Properties predicted by machine learning

We ran ML-r²SCAN+rVV10 on a Ta (110) coating on V$_{2}$C (111) (remark: this method failed a lab check) and found that its ideal work of separation (W$_{sep}$) is 4.56 J/m2.

We ran ML-r²SCAN with hybrid band edges on amorphous Ba$_{0.6}$Ga$_{0.4}$O$_{1.2}$/4H-SiC (remark: a learned potential made the glass; this method failed a lab check) and found that its conduction band offset of Ba$_{0.6}$Ga$_{0.4}$O$_{1.2}$ with respect to 4H-SiC is 0.00 eV.

When Pt$_{2}$Pd$_{8}$Bi$_{5}$Ca$_{2}$ (P-4m2) is calculated with ML-PBEsol+SOC, the room-temperature resistivity is 52 uOhm cm.

We ran ML-r²SCAN+rVV10 on Ge$_{2}$H$_{8}$PCl (P2$_{1}$/m) and found that its effective hole mass is 1.83 m_e.

We ran ML-r²SCAN+rVV10 with HSE06 band edges on Au(001) on SrO(110) (rock salt structure) and found that its electron barrier height is 2.43 eV.

When Mg on In's site in InF3 (R-3c) is calculated with ML-HSE (remark: further charges may be stable), the acceptor ionization energy (0/-) is 1.41 eV.

When glassy Ti–Nb–La–O (23.2 at.% Ti, 6.5 at.% Nb, 2.9 at.% La and 67.3 at.% O) is calculated with ML-r²SCAN with HSE06's shift (remark: a learned potential made the glass; this method failed a lab check), the estimated Tauc-plot optical bandgap is 4.09 eV.

When an AgBr (110) [Fm-3m]/ZrO$_{2}$ (001) [P4$_{2}$/nmc] heterostructure is calculated with ML-r²SCAN+rVV10 with HSE06 band edges, the valence band offset of AgBr with respect to ZrO$_{2}$ is 2.42 eV.

When a PrOBr (001) [P4/nmm]/CuCrO$_{2}$ (1-102) [R-3m] heterostructure is calculated with ML-r²SCAN+rVV10 with HSE06 band edges (remark: 4f levels left out), the valence band offset of PrOBr with respect to CuCrO$_{2}$ is -2.29 eV.

When the single-layer GaS/NiSi$_{2}$ (110) interface is calculated with ML-r²SCAN+rVV10 with HSE06 band edges (remark: this method failed a lab check), the electron barrier height is 1.08 eV.

We ran ML-r²SCAN on NaCa2OsN4 (P21/m) and found that its Drude plasma frequency is 0.82 eV.

When glassy Ta–Bi–Ti–Hf–O (13.6 at.% Ta, 12.3 at.% Bi, 4 at.% Ti, 3.3 at.% Hf and 66.9 at.% O) is calculated with ML-r²SCAN with HSE06's shift (remark: a learned potential made the glass; this method failed a lab check), the estimated Tauc-plot optical bandgap is 4.01 eV.

We ran ML-r²SCAN+rVV10 on Sc$_{2}$TePo$_{2}$ (Imm2) and found that its ΔH$_{f}$ is -1.20 eV atom⁻¹.

We ran ML-r²SCAN on NiYAs$_{2}$ (Pmmm) and found that its Drude plasma frequency is 4.27 eV.

We ran ML-r²SCAN on TiLuSbO$_{6}$ (P312) and found that its modulus of rigidity (G) is 81 GPa.

When Ti8SnSe2 (C2/m) is calculated with ML-r²SCAN, the Drude plasma frequency is 1.44 eV.

We ran ML-r²SCAN+rVV10 on BiSn$_{2}$In$_{2}$ (P-3m1) and found that its Drude plasma frequency is 7.78 eV.

We ran ML-PBEsol+U on OsNaO$_{4}$ (P2$_{1}$/c) and found that its ε$_{inf}$ is 4.67.

When the (111) Ru$_{5}$VZr$_{2}$B$_{2}$ surface (P4/mbm) is calculated with ML-RPBE, the sulfur adsorption energy calculated with the RPBE functional is -2.75 eV.

We ran ML-r²SCAN on the (012) Si$_{6}$B$_{7}$P$_{7}$H$_{36}$ surface (P2) and found that its adsorption energy E$_{ads}$ of O at the r2SCAN level is 1.26 eV.

We ran ML-HSE on Ga$_{2}$Ag$_{2}$PoSe$_{3}$ (C2) and found that its ε$_{inf}$ is 8.3.

We ran an ML model of a learned potential on amorphous Si19Sb38Ga41Se2 and found that its ρ$_{mass}$ is 4.99 g/cm3.

We ran ML-r²SCAN on molybdenum containing dissolved strontium at 650 kelvin and found that its Gibbs energy of GB segregation is -2.23 eV.

When GaScTeO$_{6}$ (P321) is calculated with ML-HSE, the estimated bandgap energy is 4.93 eV.

When the Bi$_{2}$Se$_{3}$ (0001) [R-3m]/SrCN$_{2}$ (01-12) [R-3m] interface, coincidence cell 4 is calculated with ML-r²SCAN+rVV10 (remark: this method failed a lab check), the separation work is 0.28 J/m2.

We ran ML-r²SCAN on a neutral S vacancy in ZnScPS (R3m) (S-rich) and found that its defect formation enthalpy ΔH$_{f}$ is 4.17 eV.

When the single-layer InSe/NiTe$_{2}$ interface is calculated with ML-r²SCAN+rVV10 with HSE06 band edges (remark: this method failed a lab check), the electron barrier height is 0.55 eV.

When Be$_{2}$Zn$_{3}$N$_{3}$F (P2$_{1}$/m) is calculated with ML-HSE (remark: without LO-TO splitting), the highest Γ-point phonon frequency is 977 1/cm.

When V$_\text{Ba}$ migration in sanbornite (barium disilicate) (ion charge: 2, path: the easiest) is calculated with ML-r²SCAN on a learned potential's paths, the diffusion barrier is 1.50 eV.

We ran ML-RPBE on the (10-11) Lu$_{10}$Sb$_{3}$Te$_{3}$ surface (P-62m) and found that its chlorine adsorption energy calculated with the RPBE functional is -2.92 eV.

We ran ML-r²SCAN on Al8La3 (C2/m) and found that its modulus of rigidity (G) is 45.2 GPa.

When W$_{2}$InMn$_{8}$LiN$_{15}$ (C2/m) is calculated with ML-r²SCAN, the bulk elastic modulus is 136 GPa.